Mg3TeSe2 in Cc, v_{Mg} defect, in the growth that favours it most by ML-r2SCAN with HSE06 band edges (remark: further charges may be stable) => formation energy with Fermi level in mid gap 2.01 eV
LiPrO2 in P21/c, Mg on Pr's site, in the growth that favours it most by ML-r2SCAN with HSE06 band edges (remark: further charges may be stable) => formation energy with Fermi level in mid gap 0.78 eV
CdZn3Se4 in P-43m, H_{i} defect by an ML model of the study of a defect (r2SCAN, against HSE06's band edges) (remark: further charges may be stable) => defect's formation energy in mid-gap, under the growth that favours it 1.76 eV
SrMgGe in Pnma, Sb on Ge's site, in the growth that favours it most by ML-r2SCAN with HSE06 band edges (remark: further charges may be stable) => formation energy with Fermi level in mid gap 0.29 eV
Ca3GeO in Pnma, O_{i} defect, in the growth that favours it most by ML-r2SCAN with HSE06 band edges (remark: further charges may be stable) => formation energy with Fermi level in mid gap 1.80 eV
InGaP2 in R3m, O_{P} defect, in the growth that favours it most by ML-r2SCAN with HSE06 band edges (remark: further charges may be stable) => formation energy with Fermi level in mid gap 1.32 eV
BaGe4O9 in P321, interstitial H, in the growth that favours it most by ML-r2SCAN with HSE06 band edges (remark: further charges may be stable) => formation energy with Fermi level in mid gap 0.14 eV
MgSiN2 in Pna2_1, C_{N} defect by an ML model of the study of a defect (r2SCAN+rVV10, against HSE06's band edges) (remark: further charges may be stable) => defect's formation energy in mid-gap, under the growth that favours it 1.38 eV
HfS2 in P-3m1, v_{S} defect, in the growth that favours it most by ML-r2SCAN+rVV10 with HSE06 band edges (remark: further charges may be stable) => formation energy with Fermi level in mid gap 1.03 eV
Bi2Te3 in C2/m, Sn_{Bi} defect, in the growth that favours it most by ML-r2SCAN+rVV10 with HSE06 band edges (remark: further charges may be stable) => formation energy with Fermi level in mid gap 0.38 eV
Sc(HSeO3)(SeO3) in Cc, O_{i} defect, in the growth that favours it most by ML-r2SCAN+rVV10 with HSE06 band edges (remark: further charges may be stable) => formation energy with Fermi level in mid gap 1.22 eV
Cu2CdGeSe2S2 in Fmm2, F_{Se} defect, in the growth that favours it most by ML-r2SCAN with HSE06 band edges (remark: further charges may be stable) => formation energy with Fermi level in mid gap 1.17 eV